Machine-learning estimates, not calculations

| Compound | Space group | System | Theory | Result |
|---|---|---|---|---|
| alpha-quartz SiO2 | P3221 | Sn on Si's site next to interstitial vanadium (V, which isn't a vacancy) | ML-predicted HSE06 | binding energy (positive if they attract) (Fermi level at the valence band's top) 0.33 eV |
| monoclinic ZrO2 | P21/c, #14 | Cu(Zr)–V(Zr) complex | surrogate HSE06 | binding energy (positive if they attract) (Cu_Zr(0) + v_Zr(0) → Cu_Zr–v_Zr(0)) 1.09 eV |